Approximate values: calculated results with some random noise added.

For a Li dopant on a Ga site next to a Be dopant on a Ga site in β-Ga2O3 (remark: the host may rearrange around Be_Ga–Li_Ga(+2); the host may rearrange around Be_Ga–Li_Ga(+1)), the trap level E_t − E_v (2+/+) at the approximate HSE06 level of theory is about 0.3 eV.
Approximate PBE0 trap level E_t − E_v (+/0) for K at an interstitial site next to a B dopant on a Si site in alpha-quartz SiO2: 1.52 eV.
At the approximate PBE0 level, the trap level E_t − E_v (0/-) for Mg on Si's site next to interstitial H in alpha-quartz SiO2 (P3221) is about 2.22 eV.
Property: trap level E_t − E_v (0/-); system: a Mg dopant on a Sc site in cubic Sc2O3 (Ia-3, cubic); approximate HSE06 value: about 0.4 eV.
In the case of N on O's site next to Sr on La's site in hexagonal La2O3 (P-3m1) (remark: the host may rearrange around N_O–Sr_La(+2)), the trap level E_t − E_v (3+/2+) from approximate r2SCAN is 1.5 eV.
We consider a vacancy of Se next to a vacancy of Zn in zinc-blende ZnSe (F-43m), for which the approximate HSE06 trap level E_t − E_v (+/0) is about -0.01 eV.
For an O vacancy next to a S dopant on an O site in baddeleyite-type HfO2 (remark: a level of S_O–v_O may be missing), the trap level E_t − E_v (+/0) at the approximate PBE0 level of theory is about 4.9 eV.
Approximate r2SCAN trap level E_t − E_v (2+/0) for a S dopant on an O site next to an In dopant on a Ga site in β-Ga2O3 (C2/m, monoclinic): about 0.4 eV.
Entry for Cu at an interstitial site next to an In dopant on a Hf site in monoclinic HfO2: approximate HSE06 trap level E_t − E_v (2+/+) = 0.51 eV.
For H at an interstitial site next to a Sn vacancy in rutile SnO2 (remark: v_Sn–H_i can rearrange into a lower defect), approximate PBE0 gives the trap level E_t − E_v (2-/3-) as 2.64 eV.
Within approximate r2SCAN, the trap level E_t − E_v (0/-) for H at an interstitial site next to a Mg vacancy in rock salt MgO comes to about 0.30 eV.
Question: For Zn on Ga's site next to interstitial F in wurtzite GaN (P63mc) (remark: Zn_Ga–F_i(+1) can rearrange into a lower defect; Zn_Ga–F_i can rearrange into a lower defect), what is the trap level E_t − E_v (+/0) in approximate HSE06? Answer: about -0.9 eV.
The approximate r2SCAN result for the trap level E_t − E_v (2-/3-) of a Si vacancy next to a B dopant on a Si site in zinc blende SiGe (compositionally ordered alloy) (remark: B_Si–v_Si(-3) can rearrange into a lower defect; B_Si–v_Si can rearrange into a lower defect) is 0.89 eV.
Next is B on C's site next to B on C's site in 4H-SiC (P63mc), where approximate r2SCAN puts the trap level E_t − E_v (-/2-) at 1.17 eV.
Approximate r2SCAN | a Si dopant on a Zr site next to a N dopant on an O site in monoclinic ZrO2 (remark: N_O–Si_Zr(+4) has rearranged away from the named sites) | trap level E_t − E_v (4+/3+) | 0.3 eV
